# Learned estimates of DFT results for real and hypothetical materials (not calculations)

With ML-r2SCAN with HSE06 band edges, we obtain for the Va(C) defect in LiC2O2 (C2/m) (remark: further charges may be stable) an E(0/-1) - E_VBM of 2.84 eV.